Approximate values from a learned model for materials that may not exist.

A neutral Zr vacancy in Zr2(CN2)N2 (P-3m1) (Zr-rich) was studied in ML-DFT (r2SCAN), where its defect formation energy equals 10.34 eV.
Within ML-DFT (r2SCAN), a neutral Mo vacancy defect (v_Mo) in Ba23PdMo8O48 (P4/m) (Mo-rich conditions) is found to have a defect formation energy of 11.47 eV.
A neutral Te vacancy defect (v_Te) in Ni4Ge5Te3 (P4_222) (Te-rich conditions) was studied in ML-r2SCAN+D4, where its defect formation energy equals 1.65 eV.
A neutral Nb vacancy in BiNbO4 (C2/c) (Nb-rich) was studied in ML-DFT (r2SCAN), where its defect formation energy equals 13.43 eV.
Within ML-DFT (r2SCAN), a neutral Ga vacancy defect (v_Ga) in Ni3Ga7 (Im-3m) (Ga-rich conditions) is found to have a defect formation energy of 1.38 eV.
A neutral Pa vacancy defect (v_Pa) in TlPaI6 (C2/m) (Pa-rich conditions) was studied in ML-r2SCAN+rVV10, where its defect formation energy equals 7.60 eV.
A neutral N vacancy defect (v_N) in ScGe3N5 (Pnma) (N-rich conditions) was studied in ML-DFT (r2SCAN), where its defect formation energy equals 1.89 eV.
A neutral Si vacancy defect (v_Si) in PbSi35C36 (P3m1) (Si-rich conditions) was studied in ML-DFT (r2SCAN), where its defect formation energy equals 5.08 eV.
A neutral Sb vacancy defect (v_Sb) in ordered In0.25Ga0.75Sb (P-43m) (Sb-rich conditions) was studied in ML-r2SCAN+rVV10, where its defect formation energy equals 2.83 eV.
A neutral S vacancy defect (v_S) in SrAcAlS4 (P2_1/m) (S-rich conditions) was studied in ML-DFT (r2SCAN), where its defect formation energy equals 3.76 eV.
Within ML-DFT (r2SCAN), a neutral C vacancy defect (v_C) in Zr4AgC3 (I4/mmm) (C-rich conditions) is found to have a defect formation energy of 1.95 eV.
A neutral Br vacancy in Sr6CeBr8 (R-3) (Br-rich) was studied in ML-r2SCAN+rVV10, where its defect formation energy equals 4.06 eV.
Within ML-DFT (r2SCAN), a neutral N vacancy defect (v_N) in RbZr2N3 (P-3m1) (N-rich conditions) is found to have a defect formation energy of 3.59 eV.
A neutral O vacancy defect (v_O) in Pb2NiTeO6 (C2/m) (O-rich conditions) was studied in ML-r2SCAN+U, where its defect formation energy equals 2.89 eV.
Within ML-DFT (r2SCAN), a neutral Mn vacancy in La2PdMnSe5 (Cmc21) (Mn-rich) is found to have a defect formation energy of 2.11 eV.
A neutral O vacancy defect (v_O) in Na6Co9O20 (P-1) (O-rich conditions) was studied in ML-r2SCAN+U, where its defect formation energy equals 1.26 eV.